Approximate values: calculated results with some random noise added.

The predicted lowest calculated energy vs. the NN pair (charge -2, separation 4.24 Å) for a pair made of substitutional N on the O site and substitutional K on the Sn site in α-OSn (P4/nmm, No. 129), using approximate r2SCAN meta-GGA, is -0.7 eV.
Property: lowest calculated energy vs. the NN pair (charge -2, separation 3.56 Å); system: a pair made of a substitutional B dopant and a substitutional Al dopant in diamond (C); approximate r2SCAN meta-GGA value: -2.54 eV.
With exchange and correlation described by approximate r2SCAN meta-GGA, the lowest calculated energy vs. the NN pair (charge +2, separation 3.83 Å) for a pair made of substitutional Hf on the In site and substitutional F on the O site in c-In₂O₃ is about 0.0 eV.
What does approximate r2SCAN meta-GGA give for the lowest calculated energy vs. the NN pair (charge +2, separation 3.79 Å) of Mg on Zn's site next to a vacancy of O in wurtzite ZnO (P63mc)? about 0.2 eV.
Estimated lowest calculated energy vs. the NN pair (charge -1, separation 4.56 Å) for Ti on Zr's site next to Y on Zr's site in monoclinic ZrO2 (P21/c) (approximate r2SCAN meta-GGA): about 0.2 eV.
When a pair made of substitutional Sn on the Hf site and substitutional Mg on the Hf site in monoclinic HfO₂ is treated with approximate r2SCAN meta-GGA, the lowest calculated energy vs. the NN pair (charge -2, separation 4.54 Å) is about 0.18 eV.
Entry for a pair made of a substitutional Sb dopant and a substitutional Sb dopant in Ge: approximate r2SCAN meta-GGA lowest calculated energy vs. the NN pair (charge +2, separation 4.71 Å) = -0.28 eV.
For reference, the approximate r2SCAN meta-GGA lowest calculated energy vs. the NN pair (charge 0, separation 3.61 Å) for a pair made of substitutional O on the C site and substitutional Mg on the Si site in 4H-CSi (P6₃mc, No. 186) is 2.02 eV.
For reference, the approximate r2SCAN meta-GGA lowest calculated energy vs. the NN pair (charge +1, separation 3.92 Å) for F on O's site next to Sn on Hf's site in monoclinic HfO2 (P21/c) is -0.1 eV.
Q: What is the approximate r2SCAN meta-GGA lowest calculated energy vs. the NN pair (charge -2, separation 4.9 Å) for a pair made of substitutional C on the P site and substitutional Be on the In site in InP? A: -0.45 eV.
System: a pair made of substitutional F on the O site and substitutional Al on the Ga site in β-Ga₂O₃; functional: approximate r2SCAN meta-GGA; lowest calculated energy vs. the NN pair (charge +1, separation 4.4 Å): about -0.1 eV.
Our approximate r2SCAN meta-GGA estimate of the lowest calculated energy vs. the NN pair (charge 0, separation 3.94 Å) for a pair made of substitutional Si on the Ga site and substitutional N on the O site in GaInO₄Zn (P2/m, No. 10, modeled as an ordered alloy) is about 0.19 eV.
In this work, the lowest calculated energy vs. the NN pair (charge -1, separation 3.23 Å) for a pair made of substitutional Ca on the Ga site and substitutional As on the N site in GaN (remark: As_N–Ca_Ga can rearrange into a lower defect) at the approximate r2SCAN meta-GGA level is -1.3 eV.
The entry for a pair made of an O vacancy and substitutional Mg on the Sc site in C-type O₃Sc₂ records the approximate r2SCAN meta-GGA lowest calculated energy vs. the NN pair (charge +1, separation 3.68 Å) as 0.61 eV.
We consider a pair made of substitutional Ti on the Al site and substitutional F on the O site in α-Al₂O₃ (R-3c, No. 167), for which the approximate r2SCAN meta-GGA lowest calculated energy vs. the NN pair (charge +2, separation 4.16 Å) is -0.15 eV.
Here the lowest calculated energy vs. the NN pair (charge 0, separation 5.45 Å) for As on Si's site next to In on Si's site in diamond cubic Si (Fd-3m) is given by approximate r2SCAN meta-GGA as about 0.48 eV.
